{"formula": "silicon disulfide (010) with a nickel subsulfide (011̄2) overlayer", "xc": "ML-r²SCAN+rVV10 with HSE06 band edges", "remark": "this method failed a lab check", "electron barrier [eV]": 1.29}
{"formula": "calcium sulfide (100) with a platinum silicide (100) overlayer, coincidence cell 2", "xc": "ML-r²SCAN+rVV10 with HSE06 band edges", "remark": "this method failed a lab check", "electron barrier [eV]": 1.19}
{"formula": "La₄AgSb₃", "sg": "No. 139", "xc": "ML-r²SCAN+rVV10", "energy of formation [eV per atom]": -1.16}
{"formula": "Ni with Ge in solid solution (450 K)", "xc": "ML-r2SCAN", "free energy of segregation to grain boundaries [eV]": -0.39}